Estimates for ideal, clean interfaces

When I-42d AgInTe<sub>2</sub>(110) on F-43m ScNiBi(110) is calculated with estimated r2SCAN+rVV10, the work of separation is 1.6 J/m².
When P6<sub>3</sub>/mmc Ta<sub>2</sub>GaC(0001) on P-31m Ta<sub>2</sub>N(11-2-1) is calculated with estimated r2SCAN+rVV10, the work of separation is 5.18 J/m².